1. PbBe2(PO4)2 in P2_1/c, #14: ML-hybrid DFT (HSE06) estimated E_gap 6.15 eV
2. CaPtAl4Ge2 in Pnnm, #58: ML-DFT (r2SCAN) estimated E_gap 0.00 eV
3. LiBiSI2 in P3m1, #156: ML-DFT (r2SCAN) modulus of rigidity 8.2 GPa
4. Zr5Ge3Te in Aea2, #41: ML-DFT (r2SCAN) estimated E_gap 0.00 eV
5. Al2Ba7O15 in P-1: ML-r2SCAN+U modulus of rigidity 36.6 GPa
6. Ca2Ir2GaSi in P4mm, #99: ML-DFT (r2SCAN) estimated E_gap 0.00 eV
7. (001)-oriented AgNiCoO4 surface in P2/m, #10, from the bulk band edges: ML-DFT (r2SCAN) valence band maximum below the vacuum level 4.33 eV
8. Ra3V2Te2O14 in C2/m, #12: ML-hybrid DFT (HSE06) estimated E_gap 4.44 eV
9. Pm-3m LuMg(111) on R-3c Al2O3(0001): ML-r2SCAN+rVV10 with HSE06 band edges (remark: this method failed a lab check) barrier height Φ_Bn 2.85 eV
10. RaTh6O13 in P-1, #2: ML-r2SCANh static relative permittivity 19.2
11. HgRuI4 in Pca21, (010) surface: ML-r2SCAN+rVV10 valence band maximum below the vacuum level 5.33 eV
12. amorphous SiO2/HfO2 stack with an oxide layer whose cations are 50% silver and 50% yttrium: ML-DFT (r2SCAN) (remark: a learned potential made the glass; this method failed a lab check; the HfO2 is largely crystalline) threshold voltage shift -0.855 V
13. Ti0.54Pb0.46O1.54 glass: ML-r2SCAN+rVV10 (remark: a learned potential made the glass) formation energy -2.59 eV atom⁻¹
14. Na(110) on MoB2(01−12) (rhombohedral MoB2 structure): ML-r2SCAN+rVV10 (remark: this method failed a lab check) work of separation W_sep 1.61 J m⁻²
15. Al0.49La0.34Hf0.17O1.585 glass: ML-r2SCAN with HSE06's shift (remark: a learned potential made the glass; this method failed a lab check) estimated Tauc optical gap 5.80 eV
16. (010)-oriented KN3O8 surface in Cmcm, #63, from the bulk band edges: ML-DFT (r2SCAN) valence band maximum below the vacuum level 7.74 eV
17. YBe6 in Pm-3m, #221: ML-DFT (r2SCAN) enthalpy of formation -0.08 eV atom⁻¹
18. tetragonal Ca4As2O(101) with a tetragonal BaTiO3(100) overlayer: ML-r2SCAN+rVV10 with HSE06 band edges valence-band offset (BaTiO3 minus Ca4As2O) -3.04 eV
19. Fe5RhIr2 in C2/m, #12, neutral Rh monovacancy, Rh-rich: ML-DFT (r2SCAN) defect formation enthalpy ΔH_f 1.84 eV
20. amorphous Zr54Mo37Ni9: ML-DFT (r2SCAN) (remark: a learned potential made the glass) formation energy 0.09 eV atom⁻¹
21. glassy (SiO<sub>2</sub>)<sub>0.918</sub>(Al<sub>2</sub>O<sub>3</sub>)<sub>0.031</sub>(TiO<sub>2</sub>)<sub>0.052</sub>: ML-DFT (r2SCAN) (remark: a learned potential made the glass) formation energy -2.94 eV atom⁻¹
22. Si(111)/Rh2Sn interface: ML-r2SCAN with HSE06 band edges (remark: this method failed a lab check) barrier height Φ_Bn 0.64 eV
23. CaPdIn in Pnma, (201) surface: ML-DFT (r2SCAN) E_vac − E_F 3.36 eV
24. YTaN2 in P-6m2: ML-DFT (r2SCAN) estimated E_gap 0.00 eV
25. In0.1875Ga0.8125Sb/In0.6875Ga0.3125As0.5625Sb0.4375 on In0.25Al0.75Sb(001): ML-HSE06 + SOC (remark: this method failed a lab check) valence-band offset (In0.1875Ga0.8125Sb minus In0.6875Ga0.3125As0.5625Sb0.4375) 0.22 eV
26. Ba0.5Sr0.5HfO3/PbZrO3 on PbZr0.75Sn0.25O3(001): an ML model of a dielectric-dependent hybrid + SOC (remark: this method failed a lab check) valence-band offset (Ba0.5Sr0.5HfO3 minus PbZrO3) -1.20 eV
27. Ga44Se56 glass: an ML model of a learned potential dens. 4.49 g/cm^3
28. MgCoF4 in Cmmm, #65: ML-r2SCAN+U (remark: without LO-TO splitting) highest-frequency Γ mode without LO–TO splitting 533 cm^-1
29. (0001)-oriented Mg4ZrTa3N8 surface in R-3m, #166: ML-DFT (r2SCAN) E_vac − E_F 3.38 eV
30. P63/mmc Zr(10-10) on P4/nmm TmOI(001): ML-r2SCAN+rVV10 (remark: this method failed a lab check) work of separation W_sep 0.54 J m⁻²
31. AlGaN2(000-1)/Ta5As4 interface: ML-DFT (r2SCAN) energy per unit interface area 1.54 J m⁻²
32. In16CrTi7O32 in Cm, #8: ML-r2SCAN+U modulus of rigidity 43.1 GPa